P-3m1 Sb2Te(0001) on Pnma HfSi(001) by ML-r2SCAN+rVV10 -> shortest distance across 2.70 Å
lithium potassium sulphate [P6_3] by ML-r2SCAN shifted to the HSE06 gap -> efficiency of an ideal solar cell 0.5 μm thick by direct absorption 0.0 %
Gd2SiO5 [P21/c], at 300 K by ML-DFT (r2SCAN) -> heat capacity weighted anharmonic linewidth percent of frequency 2.87
Rb3PaF8 [I4/mmm] by ML-DFT (r2SCAN) -> vibrational free energy (298 K) -18 meV/atom
HoYZn [Pnma] by ML-DFT (r2SCAN) -> width of hyperbolic range 0.000 eV
germanium(IV) sulfide [Ibam] by ML-r2SCAN+rVV10 -> net magnetic moment 0.000 μB per atom
Mo5SiN2 [I4/mcm] by ML-DFT (r2SCAN) -> elastic constant (C66) 151.3 GPa
tetragonal TaP(001) on a cubic RuAl(111) substrate by ML-r2SCAN+rVV10 -> contact potential 0.01 eV
Y2MnTe4 [Fd-3m] by ML-r2SCAN+rVV10 and PBEsol+U -> electronic polarisability 40.9 Å³ per formula unit
LaCrN2(11-26) surface [R-3m] by ML-DFT (r2SCAN) -> estimated gap at face 0.43 eV
Rb2NaAsO4 [Cmc21] by ML-DFT (r2SCAN) -> longitudinal sound speed 3.87 km/s